compound; symmetry; case; functional; migration barrier [eV]
scandium selenide (Sc2Se3); Fddd; scandium vacancy migration, ion charge: 3, path: the easiest; ML-r2SCAN on a learned potential's paths; 1.25
C5H4CuO4; P4_12_12; copper vacancy migration, ion charge: 2, path: the easiest; ML-r2SCAN+rVV10 on a learned potential's paths; 1.28
strontium aluminum tantalum oxide (Sr2AlTaO6); Fm-3m; diffusion of interstitial strontium, ion charge: 2, path: the easiest; ML-HSE06 on a learned potential's paths; 1.42
BeHgLi4S8Si2; P-1; lithium vacancy migration, ion charge: 1, path: the easiest; ML-r2SCAN on a learned potential's paths; 0.56
zinc scandium gallium oxide (Zn4ScGaO7); P6_3/mmc; zinc vacancy migration, ion charge: 2, path: the easiest; ML-HSE06 on a learned potential's paths; 1.07
calcium cobalt oxide (Ca2CoO3); C2/c; oxygen vacancy migration, ion charge: -2, path: the easiest; ML-HSE06 on a learned potential's paths; 0.86
manganese cadmium silicide (Mn4Cd10Si9); Ibam; cadmium vacancy migration, path: the easiest; ML-r2SCAN on a learned potential's paths; 0.48
lanthanum scandium oxide (LaScO3); Pnma; lanthanum vacancy migration, ion charge: 3, path: the easiest; ML-r2SCAN on a learned potential's paths; 3.49
gallium scandium oxide (Ga3ScO4); Pm-3m; oxygen vacancy migration, path: the easiest; ML-r2SCAN on a learned potential's paths; 0.74
C3Ga5N; P6_3mc; diffusion of interstitial gallium, ion charge: 3, path: the easiest; ML-HSE06 on a learned potential's paths; 0.66
RbLi6SbO6; R-3m; Rb migration by the vacancy mechanism, charge: 2, path: the easiest; ML-r2SCAN on a learned potential's paths; 0.92
Ba2FeGe2KO8; P-3m1; oxygen vacancy migration, ion charge: -2, path: the easiest; ML-r2SCAN+U on a learned potential's paths; 0.60
C9H15NO; P21; O migration by the vacancy mechanism, charge: -2, path: the easiest; ML-HSE06 on a learned potential's paths; 1.25
AlGa7Sb8; F-43m; Sb migration by the vacancy mechanism, charge: -3, path: the easiest; ML-r2SCAN+rVV10 on a learned potential's paths; 2.00
Bi; R-3m; Bi migration by the vacancy mechanism, path: the easiest; ML-r2SCAN+rVV10 on a learned potential's paths; 0.29
potassium barium lanthanum fluoride (KBa2LaF8); Fm-3; barium vacancy migration, ion charge: 2, path: the easiest; ML-HSE06 on a learned potential's paths; 1.76
calcium fluoride (CaF2); P4_2/mnm; fluorine vacancy migration, ion charge: -1, path: the easiest; ML-HSE06 on a learned potential's paths; 0.29
BaAgGe; Imm2; Ge migration by the vacancy mechanism, path: the easiest; ML-r2SCAN on a learned potential's paths; 1.43
bismuth selenide (Bi2Se3); R-3m; diffusion of interstitial bismuth, ion charge: 3, path: the easiest; ML-r2SCAN+rVV10 on a learned potential's paths; 1.10
yttrium zinc telluride (Y7Zn2Te2); Imm2; tellurium vacancy migration, path: the easiest; ML-r2SCAN on a learned potential's paths; 1.82
calcium chromium arsenide (CaCr2As2); I4/mmm; diffusion of interstitial arsenic, path: the easiest; ML-r2SCAN on a learned potential's paths; 0.44
BaMnO8S2; R-3; barium vacancy migration, ion charge: 2, path: the easiest; ML-r2SCAN on a learned potential's paths; 2.47
B7InN8; Cm; nitrogen vacancy migration, ion charge: -3, path: the easiest; ML-r2SCAN on a learned potential's paths; 2.61
calcium selenide (CaSe2); Pa-3; diffusion of interstitial calcium, ion charge: 3, path: the easiest; ML-r2SCAN on a learned potential's paths; 0.53